Formula & Method & Remark & CBO (β-Al0.75In0.25GaO3 − β-Al1.25Ga0.75O3) [eV] \\
\hline
β-Al1.25Ga0.75O3/β-Al0.75In0.25GaO3 on β-Al1.25In0.25Ga0.5O3(010) & an ML model of a dielectric-dependent hybrid with spin–orbit coupling & this method failed a lab check & -0.8 \\